# Approximate values from a learned model for known or invented materials

We ran ML-r2SCAN on Mn as a dilute alloying solute in Ir in Fm-3m, cubic and found that its ΔH_sol (elemental solute reference) is -0.9 eV.
When Ba10CuB5N12 (101) in I-42m, tetragonal is calculated with ML-r2SCAN, the specific surface energy is 0.6 J/m^2.